# Surrogate-model predictions for materials that may not exist (not simulated directly)

With ML-r2SCAN, we obtain for a neutral Rh-site vacancy in tetragonal BiRh9Ti2 (P4/mmm, no. 123) a vacancy-induced change in total magnetic moment of 0.004 Bohr magnetons.

With ML-r2SCAN, we obtain for hexagonal InAg2La (P63/mmc, no. 194) an imaginary part of the dielectric constant due to interband transitions at 1.5 eV of 14.0.